Crystal; Symmetry; System; Functional; Remark; Transition level above valence band (+1/0) [eV]
LiAlSi; F-43m, No. 216; Sr incorporated on the Li sublattice (SrLi); ML-r2SCAN with HSE06 band edges; further charges may be stable; 0.43
Te3SeO12; Cm, No. 8; F incorporated on the O sublattice (FO); ML-r2SCAN+rVV10 with HSE06 band edges; further charges may be stable; 2.31
Gd2O3; C2/m, No. 12; Br incorporated on the O sublattice (BrO); ML-DD-RSH-CAM; further charges may be stable; 5.71
Ba3O2(O2); C2/m; interstitial H; ML-r2SCAN with HSE06 band edges; further charges may be stable; 1.90
HgS; P3221, No. 154; P incorporated on the S sublattice (PS); ML-r2SCAN+rVV10 with HSE06 band edges; further charges may be stable; 0.75
MgSnP2; Pmc21, No. 26; P-on-Mg antisite defect (PMg); ML-r2SCAN with HSE06 band edges; further charges may be stable; 1.32
ZnSiN2; Pna21, No. 33; P incorporated on the Si sublattice (PSi); ML-r2SCAN with HSE06 band edges; further charges may be stable; 4.82
ZnTiO3; R-3; interstitial H; ML-HSE06; further charges may be stable; 3.95
CsZn4As3; P4/mmm; Cs vacancy; ML-HSE06; further charges may be stable; 0.01
Ba3Sn2; P43212, No. 96; Zn incorporated on the Sn sublattice (ZnSn); ML-r2SCAN with HSE06 band edges; further charges may be stable; 0.27
BaSnP2; I-42d; interstitial P; ML-HSE06; further charges may be stable; 0.64
Na2Zn3SnP4; Cm, No. 8; Na-on-Sn antisite defect (NaSn); ML-r2SCAN with HSE06 band edges; further charges may be stable; 0.16